Surrogate-model predictions

{"formula": "Ni3Si (100) on Na (110)", "xc": "ML-r2SCAN+rVV10", "ideal work of separation (W_sep) [J/m2]": 1.63}
{"formula": "ScAl3 (110) on NiMnSb (110)", "xc": "ML-r2SCAN+rVV10", "ideal work of separation (W_sep) [J/m2]": 2.87}